Learned estimates of DFT results for real and hypothetical materials:

* LuPb on amorphous ZrO2: ML-r2SCAN (remark: a learned potential made the glass) ideal work of separation with unrelaxed surfaces 2.83 J/m²
* PtW/amorphous HfSiO<sub>4</sub> interface: ML-r2SCAN (remark: a learned potential made the glass) ideal work of separation with unrelaxed surfaces 1.15 J/m²
* crystalline RuW/amorphous Al<sub>2</sub>O<sub>3</sub> interface: ML-r2SCAN (remark: a learned potential made the glass) ideal work of separation with unrelaxed surfaces 2.39 J/m²
* crystalline PtRu/amorphous ZrO<sub>2</sub> interface: ML-r2SCAN (remark: a learned potential made the glass) ideal work of separation with unrelaxed surfaces 1.59 J/m²
* crystalline AlNb/amorphous HfO<sub>2</sub> interface: ML-r2SCAN (remark: a learned potential made the glass) ideal work of separation with unrelaxed surfaces 2.52 J/m²
* PtRh/amorphous HfSiO<sub>4</sub> interface: ML-r2SCAN (remark: a learned potential made the glass) ideal work of separation with unrelaxed surfaces 0.81 J/m²
* SnTa/amorphous SiO<sub>2</sub> interface: ML-r2SCAN (remark: a learned potential made the glass) ideal work of separation with unrelaxed surfaces 0.10 J/m²
* Pb<sub>3</sub>Ir/amorphous Al<sub>2</sub>O<sub>3</sub> interface: ML-r2SCAN (remark: a learned potential made the glass) ideal work of separation with unrelaxed surfaces 0.24 J/m²
* Y<sub>3</sub>Nb/amorphous ZrO<sub>2</sub> interface: ML-r2SCAN (remark: a learned potential made the glass) ideal work of separation with unrelaxed surfaces 4.51 J/m²
* BeRu/amorphous HfO<sub>2</sub> interface, interfacial oxygen 4.5 nm⁻²: ML-r2SCAN (remark: a learned potential made the glass) ideal work of separation with unrelaxed surfaces 3.53 J/m²
* Mo<sub>3</sub>Hf/amorphous ZrO<sub>2</sub> interface: ML-r2SCAN (remark: a learned potential made the glass) ideal work of separation with unrelaxed surfaces 3.43 J/m²
* crystalline ScWN<sub>2</sub>/amorphous HfSiO<sub>4</sub> interface: ML-r2SCAN (remark: a learned potential made the glass) ideal work of separation with unrelaxed surfaces 1.39 J/m²
* MoW/amorphous Al<sub>2</sub>O<sub>3</sub> interface: ML-r2SCAN (remark: a learned potential made the glass) ideal work of separation with unrelaxed surfaces 2.34 J/m²
* Be<sub>3</sub>Sb/amorphous Al<sub>2</sub>O<sub>3</sub> interface: ML-r2SCAN (remark: a learned potential made the glass) ideal work of separation with unrelaxed surfaces 1.81 J/m²
* crystalline HfSrN<sub>2</sub>/amorphous Al<sub>2</sub>O<sub>3</sub> interface: ML-r2SCAN (remark: a learned potential made the glass) ideal work of separation with unrelaxed surfaces 2.11 J/m²
* crystalline Mo3TiN4 on amorphous ZrO2: ML-r2SCAN (remark: a learned potential made the glass) ideal work of separation with unrelaxed surfaces 2.19 J/m²
* OsTc/amorphous ZrO<sub>2</sub> interface: ML-r2SCAN (remark: a learned potential made the glass) ideal work of separation with unrelaxed surfaces 2.64 J/m²
* Pt<sub>3</sub>Nb/amorphous SiO<sub>2</sub> interface: ML-r2SCAN (remark: a learned potential made the glass) ideal work of separation with unrelaxed surfaces 0.66 J/m²
* crystalline ReN/amorphous HfSiO<sub>4</sub> interface, interfacial oxygen 7 nm⁻²: ML-r2SCAN (remark: a learned potential made the glass) ideal work of separation with unrelaxed surfaces 1.93 J/m²
* NiPb/amorphous Al<sub>2</sub>O<sub>3</sub> interface: ML-r2SCAN (remark: a learned potential made the glass) ideal work of separation with unrelaxed surfaces 0.19 J/m²
* crystalline ScZrN2 on amorphous ZrO2: ML-r2SCAN (remark: a learned potential made the glass) ideal work of separation with unrelaxed surfaces 2.40 J/m²
* Au<sub>3</sub>Mn/amorphous Al<sub>2</sub>O<sub>3</sub> interface: ML-r2SCAN (remark: a learned potential made the glass) ideal work of separation with unrelaxed surfaces 0.69 J/m²
* Pt<sub>3</sub>Nb/amorphous HfO<sub>2</sub> interface: ML-r2SCAN (remark: a learned potential made the glass) ideal work of separation with unrelaxed surfaces 2.15 J/m²
* Be<sub>3</sub>Co/amorphous HfO<sub>2</sub> interface, interfacial oxygen 4.5 nm⁻²: ML-r2SCAN (remark: a learned potential made the glass) ideal work of separation with unrelaxed surfaces 3.84 J/m²
* crystalline PtW on amorphous HfO2 with 2 O/nm² between them: ML-r2SCAN (remark: a learned potential made the glass) ideal work of separation with unrelaxed surfaces 2.95 J/m²
* Pd<sub>3</sub>Nb/amorphous HfSiO<sub>4</sub> interface: ML-r2SCAN (remark: a learned potential made the glass) ideal work of separation with unrelaxed surfaces 0.87 J/m²
* Os<sub>3</sub>Sr/amorphous Al<sub>2</sub>O<sub>3</sub> interface: ML-r2SCAN (remark: a learned potential made the glass) ideal work of separation with unrelaxed surfaces 1.76 J/m²
* AgSc/amorphous HfSiO<sub>4</sub> interface: ML-r2SCAN (remark: a learned potential made the glass) ideal work of separation with unrelaxed surfaces 2.47 J/m²
* Ir<sub>3</sub>Sc/amorphous SiO<sub>2</sub> interface: ML-r2SCAN (remark: a learned potential made the glass) ideal work of separation with unrelaxed surfaces 1.74 J/m²
* ReRh on amorphous HfO2: ML-r2SCAN (remark: a learned potential made the glass) ideal work of separation with unrelaxed surfaces 1.93 J/m²
* largely disordered IrLu/amorphous HfO<sub>2</sub> interface: ML-r2SCAN (remark: a learned potential made the glass) ideal work of separation with unrelaxed surfaces 4.39 J/m²
* Al3V on amorphous HfO2: ML-r2SCAN (remark: a learned potential made the glass) ideal work of separation with unrelaxed surfaces 1.88 J/m²